According to ML-HSE06, the (110) surface of Ag3HfH7 in Cm (from the bulk band edges) has an electron affinity of 3.13 eV.

According to ML-r²SCAN, the (001) surface of Gd8Ti4O19 in P-1 (from the bulk band edges) has an electron affinity of 2.15 eV.